# Machine-learning estimates for materials that may not exist (not first-principles results)

ML-r²SCAN+rVV10 predicts that Pt(001) on TiSi-ended Ti5Si3(10−11) (Mn5Si3 structure) (remark: this method failed a lab check) has an interfacial cleavage energy of 5.31 J m⁻².
ML-r²SCAN+D3 predicts that a-Ge19Se9Te72 (remark: a learned potential made the glass) has a formation energy of 0.05 eV per atom.
ML-r²SCAN with HSE06 band edges predicts that Si(110) contacted by VZn3, with Sn segregation (remark: this method failed a lab check) has a φBn of 0.45 eV.
ML-r²SCAN+rVV10 gives amorphous Al41Ti36Hf23 oxide (remark: a learned potential made the glass) a mass density (ρ) of 5.19 g/cm³.
ML-r²SCAN+rVV10 predicts that CH5BN2S(010) [Pnma, No. 62] (from the bulk band edges) has an ionization potential of 5.63 eV.
ML-DFT-r2SCAN predicts that Au2Ga2In4ZnMg [I4/m, No. 87] has a plasma energy ħω_p of 6.30 eV.
ML-HSE06, on the structure from r²SCAN+U predicts that WB2O6 [P21212] has an electronic dielectric constant of 3.23.
ML-r²SCAN+rVV10 predicts that a-Ge25Sb23Se52 (remark: a learned potential made the glass) has a formation energy of -0.13 eV per atom.
ML-DFT-r2SCAN gives Pa3Y3Ge2Si9 [Imm2, No. 44] a shear modulus of 56 GPa.
ML-r²SCAN+rVV10 predicts that ZrAg2Ca2Se5 [C2/m, No. 12] has a valence-band hole effective mass of 0.47 m_e.
ML-DFT-r2SCAN predicts that RaGeO3 [P212121, No. 19] has a Tr(κL)/3 of the isotopically pure material at 300 K (BTE, r2SCAN functional) of 1.30 W m-1 K-1.
ML-DFT-r2SCAN predicts that HfTi2Ni9 [P63/mmc] has a plasma energy ħω_p of 1.99 eV.